Estimated by a model fitted to DFT

I41md NbAs(001) on Fm-3m PbS(100) was studied in ML-r2SCAN+rVV10 (remark: this method failed a lab check: work of separation), where its W_sep equals 2.93 J m⁻². Within ML-r2SCAN+rVV10, a film of hexagonal Nb₃Te₄(101̄0) on B1 NaI(110) (remark: this method failed a lab check: work of separation) is found to have a W_sep of 0.48 J m⁻². a film of hexagonal LaCu₂(0001) on hexagonal TaSi₂(0001) was studied in ML-r2SCAN+rVV10, where its W_sep equals 3.52 J m⁻². Within ML-r2SCAN+rVV10, a film of rhombohedral B₁₃C₂(0001) on hexagonal SrPd₅(0001) is found to have a W_sep of 4.48 J m⁻². Within ML-r2SCAN+rVV10, a film of trigonal Ni₂In₃(101̄0) on L12 ThRh₃(111) is found to have a W_sep of 2.99 J m⁻². a film of tetragonal NbPd₃(112) on cubic HfO₂(110) was studied in ML-r2SCAN+rVV10 (remark: this method failed a lab check: work of separation), where its W_sep equals 2.15 J m⁻². Within ML-r2SCAN+rVV10, a film of rhombohedral SrZrN₂(101̄4) on cubic LaAlO₃(100) is found to have a W_sep of 1.24 J m⁻². Pt3Sn(111) on MgB-ended MgB2(10−14) (aluminium diboride structure) was studied in ML-r2SCAN+rVV10 (remark: this method has passed no lab check, and failed one on pairs that react), where its W_sep equals 2.94 J m⁻².